{"compound": "monoclinic intermetallic YAg3Al3", "space_group": "P21/m, monoclinic", "method": "ML-r²SCAN", "reflectance (λ = 650 nm) [%]": 58}
{"compound": "tetragonal intermetallic LaIr2Pt2", "space_group": "P4/nmm, tetragonal", "method": "ML-r²SCAN", "reflectance (λ = 650 nm) [%]": 63}
{"compound": "tetragonal calcium indium palladium nitride Ca2InPdN", "space_group": "P4/mmm, tetragonal", "method": "ML-r²SCAN", "reflectance (λ = 650 nm) [%]": 57}
{"compound": "Sr3Ti4", "space_group": "Immm", "method": "ML-r²SCAN", "reflectance (λ = 650 nm) [%]": 54}
{"compound": "tetragonal Cu2AgSbO4", "space_group": "I-42m, tetragonal", "method": "ML-r²SCAN", "reflectance (λ = 650 nm) [%]": 17}
{"compound": "cubic intermetallic LaYPtZn", "space_group": "F-43m, cubic", "method": "ML-r²SCAN", "reflectance (λ = 650 nm) [%]": 50}
{"compound": "orthorhombic Cu3Fe3Ba3Si19C7", "space_group": "Pmn21, orthorhombic", "method": "ML-r²SCAN", "reflectance (λ = 650 nm) [%]": 43}
{"compound": "rhombohedral intermetallic LuScPt5", "space_group": "R-3m, rhombohedral", "method": "ML-r²SCAN", "reflectance (λ = 650 nm) [%]": 54}